# Predictions of a model fitted to DFT for known or invented materials

1. I-42d CuGaS2(110) on Cmc21 Bi2SiO5(100): ML-r²SCAN+rVV10 with HSE06 band edges valence band offset Ev(CuGaS2) − Ev(Bi2SiO5) 2.24 eV
2. Cmcm TlI (001) grown on P-3m1 La2O3 (0001): ML-r²SCAN+rVV10 with HSE06 band edges valence band offset Ev(TlI) − Ev(La2O3) 1.00 eV
3. Pa-3 RuTe2(110) on Cmcm SnSe(010): ML-r²SCAN+rVV10 with HSE06 band edges valence band offset Ev(RuTe2) − Ev(SnSe) -0.75 eV
4. Immm LiC (011) grown on Fd-3m MgAl2O4 (110): ML-r²SCAN+rVV10 with HSE06 band edges valence band offset Ev(LiC) − Ev(MgAl2O4) 0.85 eV